# Approximate values from a learned model for known or invented materials (not calculations)

* Ba8Sr3CaW4O24 (P-1): ML-r2SCAN (remark: without LO-TO splitting) ω_max(Γ) 826 cm^-1
* Y5As4P (I4/m), (001) surface: ML-r2SCAN+rVV10 workfunction 4.04 eV
* MnTeO (F-43m): ML-HSE06 estimated bandgap energy 0.00 eV
* two-layer CrCl2: ML-r2SCAN+rVV10 (remark: this method failed a lab check) interfacial work of separation 0.207 J m-2
* BaMgPd (P63mc), (20-23) surface: ML-r2SCAN+rVV10 surface energy 0.65 J m-2
* 1L PtS2/TaC (100): ML-r2SCAN+rVV10 with HSE06 band edges (remark: this method failed a lab check) electron Schottky barrier 0.75 eV
* CaRhPd6 (P63/mmc), neutral Pd vacancy, Pd-rich: ML-r2SCAN formation energy E_f 0.85 eV
* KTaxSb1−xO3 (x = 0.5)/La0.5Y0.5Ga0.5Sc0.5O3 heterojunction (substrate: NdScO3(001)): an ML model of a dielectric-dependent hybrid with spin–orbit coupling (remark: this method failed a lab check) conduction band lineup (La0.5Y0.5Ga0.5Sc0.5O3 measured from KTa0.5Sb0.5O3) 2.04 eV
* CaLu2ZrS6 (C2/c): ML-r2SCAN+rVV10 estimated bandgap energy 1.97 eV
* amorphous Ta75Ge25 oxynitride with 50% N: ML-r2SCAN+rVV10 (remark: a learned potential made the glass) per-atom formation energy -1.89 eV per atom
* ScMgNi (Ibca), (110) surface: ML-r2SCAN workfunction 3.42 eV
* TaV5C6 (C2/m), V and C on each other's sites, charge: 0: ML-r2SCAN total energy change on exchanging the positions of two nearby atoms 7.07 eV
* film of cubic MgPd (110) on Ho2O2S (0001) [P-3m1]: ML-r2SCAN+rVV10 with HSE06 band edges (remark: this method failed a lab check; 4f levels left out) electron Schottky barrier 1.36 eV
* Zn0.375Cd0.625S0.0625Se0.9375/Ge1−xSnx (x = 0.125) heterojunction (substrate: Ge0.9375Sn0.0625(001)): ML-HSE06 with spin–orbit coupling (remark: this method failed a lab check) conduction band lineup (Ge0.875Sn0.125 measured from Zn0.375Cd0.625S0.0625Se0.9375) 0.13 eV
* MnNbZn2Cu2O7 (C2/m): ML-HSE06+D3 estimated bandgap energy 2.11 eV
* Zr2CrAl3 (P63/mmc), (10-10) surface: ML-r2SCAN F adsorption energy (r2SCAN) -2.61 eV